crystal  space group  system  functional  remark  result
BPH4  P212121  -  ML-r²SCAN  -  enthalpy of formation -0.15 eV per atom
hafnium(IV) sulfide  P-3m1  Cl(S)  ML-r2SCAN+rVV10 with HSE06 band edges  further charges may be stable  E(1+/0) - E_VBM 1.84 eV
KAl2GeAs  P-3m1  temperature: 300  ML-r2SCAN+rVV10  -  κL (avg., isotopically pure, 300 K, r2SCAN-BTE) 6.9 W m⁻¹ K⁻¹
MnSbO4  Cmmm  -  ML-HSE06  -  electronic part of the relative permittivity (εel) 4.44